Machine-learning estimates, not calculations

Q: What does surrogate HSE06 give for In replacing a Be atom next to interstitial F in wurtzite BeO?
A: The reaction energy gain for In_Be(+1) + F_i(0) → In_Be–F_i(+1) is 0.43 eV.

Task: estimate the ML-estimated HSE06 result for mobile interstitial As in charge state -1 in zinc-blende ZnS.
Answer: energy barrier for diffusion (excluding formation) 0.87 eV

Q: What does ML-HSE06 give for Pd on Si's site next to Pd on Si's site in diamond cubic Si (Fd-3m)?
A: The binding energy (positive if they attract) (Pd_Si(-1) + Pd_Si(0) → Pd_Si–Pd_Si(-1)) is 1.25 eV.

Task: estimate the estimated HSE06 result for Lu in place of one Hf atom next to Sr in place of one Hf atom in o-HfO2 (Pca21) (remark: shallow levels aren't counted).
Answer: position of the -1/-3 level above the VBM 1.45 eV

Task: estimate the surrogate HSE06 result for interstitial Be beside a Zn atom occupying a Zr site in monoclinic ZrO2 (P21/c).
Answer: fixed-charge binding energy (q = 0) 1.86 eV

Task: estimate the ML-predicted HSE06 result for a complex of a Si_W substitution and a Se interstitial in bulk 2H-WSe2.
Answer: binding energy of the complex formed via Si_W(-2) + Se_i(0) → Si_W–Se_i(-2) 0.34 eV

Q: What does ML-estimated HSE06 give for a nearest-neighbor pair of Li replacing an Al atom and C replacing an O atom in sapphire (Al2O3)?
A: The reaction energy gain for C_O(+4) + Li_Al(-1) → C_O–Li_Al(+3) is 5.06 eV.

Task: estimate the ML-estimated HSE06 result for a nearest-neighbor pair of interstitial nitrogen and a boron atom occupying a scandium site in bixbyite Sc2O3 (remark: shallow levels aren't counted).
Answer: position of the +3/+2 level above the VBM 1.07 eV